# Estimates from a network trained on simulations for possibly hypothetical materials (not calculations)

- Cd4Al6O13 [R-3]: ML-r²SCAN mh* (DOS) 13.4 m_0
- I41md NbP(103) on R-3 ZnGeO3(0001): ML-r2SCAN+rVV10 shortest interfacial contact distance 2.25 angstrom
- K4ScMo3N8 [R-3m]: ML-r²SCAN resistivity–mean free path product along the best axis 30.9 ×10⁻¹⁶ Ω m²
- Sc2CaTe2 [P4/mmm]: ML-r2SCAN+rVV10 ρ0λ product 31.7 ×10⁻¹⁶ Ω m²
- Y3CuS [Pnma]: ML-r²SCAN VLT (10 nm film) 43.7 %
- Pb2ThS6 [P42/nmc]: ML-r2SCAN+rVV10 average phonon frequency 164 1/cm
- C9H20Cl2O4Pb [P-1]: ML-r2SCAN+rVV10 electron effective mass for density of states calculations 3.5 m_0
- Mg2CdZnS4 [I-42m]: ML-r2SCAN shifted to the HSE06 gap optical absorption edge at 1 μm⁻¹ (direct transitions only) 3.50 eV